# Properties predicted by machine learning for materials that may not exist

With ML-r2SCAN meta-GGA, we obtain for Ta3V2W3 in Immm, #71 an estimated Eg of 0.00 eV.
Calculations on Ca6Sb2PN in P2_1/c, #14 with ML-r²SCAN+rVV10 yield an estimated Eg of 1.33 eV.
Calculations on ScCoNiZn in F-43m, #216 with ML-r2SCAN meta-GGA yield an estimated Eg of 0.00 eV.
With ML-r2SCAN meta-GGA, we obtain for SrVRh4 in P-43n an estimated Eg of 0.00 eV.